All results below come from a machine-learned surrogate that estimates what the named method would give; none is a calculation or measurement. Some random noise has been added.

Surrogate HSE06 puts the pair binding energy (energy of the isolated neutral defects minus that of the neutral pair) for the Ag_i defect and an interstitial Ta atom on neighbouring sites in silicon at 0.81 eV.
For the nearest-neighbour configuration of the O interstitial and interstitial Au in SiGe, ordered as zinc blende (the real alloy is random), the complex binding energy (sum of the two neutral formation energies minus that of the neutral pair) at the surrogate HSE06 level of theory is 0.80 eV.
System: Bi on the Si sublattice and substitutional Te on neighbouring sites in silicon; functional: surrogate HSE06; defect binding energy (pair and separate parts all uncharged, positive means bound): about 0.3 eV.
Within the surrogate HSE06 approximation, the pair stabilization energy (energy saved by combining two neutral defects into a neutral complex) for P at a site normally held by Si with the Zr interstitial as its nearest neighbour in SiGe (F-43m) takes the value 0.8 eV.
Using surrogate HSE06, we find that the defect-pair binding energy (all species neutral, positive for attraction) for N at an interstitial site directly beside H at an interstitial site in Ge (Fd-3m) is 3.0 eV.
The table lists the surrogate HSE06 stepwise interstitial binding energy for an extra Co atom between lattice sites added to a vacancy whose nearest neighbours include one Be in Ge (remark: all defects neutral) as 3.3 eV.
With the surrogate HSE06 functional, the pair binding energy (energy of the isolated neutral defects minus that of the neutral pair) for substitutional As on the Si site immediately neighbouring W on a host lattice site in Si works out to 1.25 eV.
If you need the stepwise interstitial binding energy for one B atom in an interstitial position held at a single As3V defect in Ge (Fd-3m) (remark: all defects neutral), surrogate HSE06 gives 3.49 eV.
If you need the pair binding energy (energy of the isolated neutral defects minus that of the neutral pair) for a defect pair in germanium with one Ta atom in an interstitial position next to a single Cl interstitial, surrogate HSE06 gives 0.2 eV.
Surrogate HSE06 puts the defect binding energy (pair and separate parts all uncharged, positive means bound) for Ni on the Ge sublattice as a nearest neighbour of W substituting for Ge in germanium at about 1.0 eV.
Surrogate HSE06 predicts the association energy (energy released on pairing, with all species neutral) for Li occupying one Ge site directly beside the Cu_Ge substitutional defect in SiGe, ordered as zinc blende (the real alloy is random) to be 0.7 eV.
According to surrogate HSE06, the total binding energy for the Zn3SV complex in Si (remark: all defects neutral) equals about 7.85 eV.
Density functional theory with surrogate HSE06 puts the neutral-pair binding energy (positive when the pair is more stable than its separate neutral parts) for SiGe (F-43m) with the Ag-on-Ge substitution sitting right next to B at a site normally held by Ge at about 0.32 eV.
